At the ML-HSE06 on a learned potential's paths level, Ge vacancy migration in GeO [P4/nmm] (ion charge: 2, path: the easiest) shows an E_mig of 1.0 eV.

At the ML-DFT-r2SCAN level, (SiO2)0.874(Ta2O5)0.053(TiO2)0.074 glass (remark: a learned potential made the glass) shows an estimated electronic band gap taking tail states into account of 4.0 eV.

At the ML-RPBE level, Co3AuB4(001) surface [Pmmm] shows a RPBE Ead(CO) of -0.8 eV.

According to ML-DFT-r2SCAN, amorphous SiO2/HfO2 with an oxide layer of 75% Ti and 25% Ga (remark: a learned potential made the glass; this method failed a lab check; the HfO2 is largely crystalline) has a threshold-voltage change (ΔVTH) of -0.01 V.

According to ML-r2SCAN+rVV10, a-Y0.43Hf0.35Si0.22O1.785 (remark: a learned potential made the glass) has a formation energy per atom (E_form) of -3.6 eV atom⁻¹.

According to ML-r2SCAN+rVV10, Li4SrAs2(10-11) surface [R-3m] has an E_surf of 0.7 J m-2.

According to ML-r2SCAN+rVV10 with HSE06 band edges, R-3m NaTmS2(10-14) on I-42d CuInS2(101) (remark: 4f levels left out) has a barrier height for holes going from NaTmS2 to CuInS2 of -0.9 eV.

At the ML-DFT-r2SCAN level, MgZn2CdSe4 [P-1] shows an electronic dielectric permittivity εel (r2SCAN meta-GGA) of 5.7.